Surrogate-model predictions

With ML-r2SCAN+rVV10, we obtain for Cs(110) on top of rhombohedral LaAlO3(10-14) (remark: this method failed a lab check: work of separation) a work of separation per unit area of 0.48 J m-2.
With ML-r2SCAN+rVV10, we obtain for Mo(110) on top of Ta5Ge3(110) a work of separation per unit area of 5.15 J m-2.